Formula & Symmetry & System & Theory & Remark & Result \\
\hline
AuCo₃NiZn₅ & #123 & - & ML-r2SCAN & - & interband ε2 (1 eV) 31 \\
sodium chloride & #186 & - & ML-r2SCAN & - & size of hydrostatic d 3.6 pC/N \\
AlPt₄Sc & #63 & - & ML-r2SCAN & - & unscreened plasma energy of free electrons 3.9 eV \\
Sr3LuB9O18 & P63/m & - & ML-r2SCAN & - & electron mass (in the ab plane) 0.6 m_e \\
ordered Ba₀.₅Ca₀.₅GaF₅ & #139 & - & ML-r2SCAN+SOC & - & conduction spin splitting coefficient α 0.000 eV Å \\
AlO₁₂P₄Rb & #15 & - & ML-r2SCAN & - & vibrational free energy (600 K) 5 meV/atom \\
Mg3N2 & Ia-3 & Si on N's site, in the growth that favours it most & ML-r2SCAN with HSE06 band edges & further charges may be stable & formation energy with Fermi level at valence band top (charge +2) 1.7 eV \\
Rb₃TlH₁₀C₂₂Cl₁₂ & #12 & - & ML-r2SCAN+rVV10 & - & hole mass (along c) 2.6 m_e \\